Estimates, from a fitted model

Each compound, then its ML-estimated resistivity [μΩ cm]
Mo3In7 is 77
CeScAu is 108
TbGe3Ni is 41.8
Yb4CoMg is 73
YCo3NiZn is 47.3
Cd0.4Pb0.6 is 33.0
YbFe2Sn2 is 177
LaSn2Pd is 51
CaAlP is 49.5
CaP12Ru4 is 724
Be2NbAl2B3 is 22.9
Ta2V2C3 is 40.2
NdFe6Ge6 is 133
Zr2NS is 39.5
Re0.41Mo0.59C is 40.4
Ca5MnSi3 is 182
Dy0.05Tb0.95O [R3m] is 75
CdNiGe is 22.1
TmNi2CS2 is 80
PrEu2In2Pt2 is 80
Tc0.04Mg0.96 is 18.1
CePdB4 is 60
Eu2Ga3Rh is 106
Na0.9Al0.98Si1.1Ga0.014 [P4/nmm] is 1438
Sb3Te2Se is 127
SrZn2NiGe2 is 29.5
Hf3Cr5 is 77
EuCu2Ni2 is 21.8
Zr2MgC is 46.9
Zr10InSnP4 is 156
LaRh2Ge2 is 51
Mn6Si6Sm is 184